PrCoAl₄ in R3̄c, #167 by ML-r2SCAN => B0 96 GPa
amorphous As64Ta36 oxynitride with 23% N by ML-HSE06 (remark: a learned potential made the glass) => estimated Eg (with band tails) 3.26 eV
Ta₄Ti₄Zn₂SnO₂₂ in C2, #5 by ML-HSE06 (remark: without LO-TO splitting) => highest optical phonon frequency at Γ 890 cm-1
CaTiO3 in P21/c, at 300 K by ML-r2SCAN => monoisotopic lattice thermal conductivity 3.7 W m⁻¹ K⁻¹
elemental rhodium (Rh) in Fm3̄m, #225, dilute Ti impurity by ML-r2SCAN => dissolution energy from the elemental solute -2.68 eV
Fm-3m Co2FeAl(100) on P-3m1 SrZn2P2(0001) by ML-r2SCAN+rVV10 (remark: this method failed a lab check) => work of separation (WoS) 2.76 J m-2
Zr₂CP in P6₃/mmc, #194 by ML-r2SCAN => plasma energy ħω_p 4.27 eV
Ba3Y3HfSc2Ga17 in P4mm, Ba and Ga on each other's sites, charge: 0 by ML-r2SCAN => E_f (close antisite pair) 2.92 eV